Estimated by a model fitted to DFT

estimated r2SCAN+rVV10 run on sodium chloride (100) [Fm-3m] with a Ti5Al2C3 (0001) [R-3m] overlayer (remark: this method failed a lab check: work of separation) finished: W_sep = 0.59 J/m^2
estimated r2SCAN+rVV10 run on Im-3m Fe(110) on Cmc21 Zn2PN3(100) (remark: this method failed a lab check: work of separation) finished: W_sep = 1.85 J/m^2